Calculated results with some random noise added

Formula & Symmetry & System & Functional & Remark & Result \\
\hline
4H-silicon carbide & - & $\mathrm{H_{i}}$-$\mathrm{V_{C}}$ complex & approximate HSE06 & - & binding energy (positive if they attract) (v_C(0) + H_i(+1) → v_C–H_i(+1)) 2.33 eV \\
monoclinic zirconium oxide & P2$_1$/c & $\mathrm{Ca_{Zr}}$-$\mathrm{Ca_{Zr}}$ complex & approximate HSE06 & the host may rearrange around Ca_Zr–Ca_Zr(0); the host may rearrange around Ca_Zr(0) & binding energy (positive if they attract) (between neutral defects) 0.46 eV \\